KAs3H2O9's ML-estimated shear modulus G is 29.5 GPa.